{"compound": "Zn8La15CrO32", "space_group": "R-3m", "system": "(21-31) surface", "method": "ML-r²SCAN", "surface energy γ [J/m²]": 0.96}
{"compound": "TlGeO3", "space_group": "P3m1", "system": "(11-20) surface", "method": "ML-PBEsol", "surface energy γ [J/m²]": 0.58}
{"compound": "Ga2ScLi3C3", "space_group": "#44", "system": "(0 1 5)-oriented surface", "method": "ML-r²SCAN", "surface energy γ [J/m²]": 1.13}
{"compound": "V2Ru", "space_group": "I4/mmm", "system": "(103) surface", "method": "ML-r²SCAN", "surface energy γ [J/m²]": 3.00}
{"compound": "GaInLa2N4", "space_group": "#63", "system": "(0 2 1)-oriented surface", "method": "ML-r²SCAN", "surface energy γ [J/m²]": 0.99}
{"compound": "GaZn2RuSr", "space_group": "#123", "system": "(0 0 1)-oriented surface", "method": "ML-r²SCAN", "surface energy γ [J/m²]": 1.07}
{"compound": "V2TiSc6O14", "space_group": "#5", "system": "(3 1 0)-oriented surface", "method": "ML-r2SCAN+U", "surface energy γ [J/m²]": 1.35}
{"compound": "Ti3TaPd4", "space_group": "P4/mmm", "system": "(214) surface", "method": "ML-r²SCAN", "surface energy γ [J/m²]": 1.92}
{"compound": "ThCeO4", "space_group": "#141", "system": "(0 0 1)-oriented surface", "method": "ML-r2SCAN+rVV10", "surface energy γ [J/m²]": 1.33}
{"compound": "CuGa", "space_group": "C2/m", "system": "(51-1) surface", "method": "ML-r²SCAN", "surface energy γ [J/m²]": 1.06}
{"compound": "TlF3", "space_group": "P-3c1", "system": "(10-10) surface", "method": "ML-r2SCAN+rVV10", "surface energy γ [J/m²]": 0.60}
{"compound": "cubic FeKRb2F6", "system": "(1 1 1)-oriented surface", "method": "ML-r2SCAN+U", "surface energy γ [J/m²]": 0.41}